At the ML-r2SCAN+rVV10 level, BaBeMgBi2 (space group Cmc21) (at 300 K) shows a κ$_L$ (isotopically pure) of 2.49 W m⁻¹ K⁻¹. At the ML-DFT (r2SCAN) level, Au$_2$InTe$_3$(010) (space group Cc) shows a surface energy per unit area of 0.25 J/m². At the ML-hybrid DFT (HSE06) level, Ag$_2$CuRhO$_4$Te (space group P2$_1$2$_1$2$_1$) shows a predicted energy band gap of 1.67 eV. According to ML-RPBE, Mo$_3$C$_2$(010) (space group Pnnm) has a N adsorption energy (RPBE) of -1.10 eV. According to ML-DFT (r2SCAN), CoNi$_2$Be$_3$(11$\bar{2}$4) (space group P6$_3$/mmc) has an electron work function of 4.71 eV. According to ML-r2SCAN with HSE06 band edges, TiP/BeTe(001) (remark: this method failed a lab check) has a Schottky barrier to the conduction band of 1.79 eV. At the ML-DFT (r2SCAN) level, La$_7$Ga$_{16}$Ni$_2$As$_3$Pd$_6$ (space group P$\bar{6}$m2) shows a plasma frequency of 2.93 eV. According to ML-PBE0, MnSi$_7$(P$_2$O$_7$)$_8$ (space group P$\bar{1}$) has a predicted energy band gap of 4.07 eV.